Estimates, from a fitted model

Columns: ML-estimated characteristic Debye temperature [kelvins]; ML-estimated bulk modulus K [GPa]; ML-estimated mean atomic volume [Å³]; ML-estimated formation enthalpy [eV/atom]; ML-estimated melting point [K]
Ge$_2$Pd | 257, 118, 17.0, -0.34, 900
Sr5Mg4 (Pnma) | 212, 19.4, 39, -0.06, 849
V0.09Nb0.91 | 266, 169, 17.7, -0.03, 2350
CaSbPt | 243, 90, 22, -1.01, 1639
Sr$_8$Al$_{19.6}$Si$_{26.4}$ (Pm$\bar{3}$n) | 413, 77, 21, -0.27, 1247
MgZrSe$_3$ | 260, 55, 24, -1.50, 1487
Nb$_5$Sn$_{1.6}$Ge$_{0.4}$Ga (I4/mcm) | 354, 165, 17.9, -0.33, 2001
Hg$_2$Sn | 101, 45.5, 25, -0.01, 380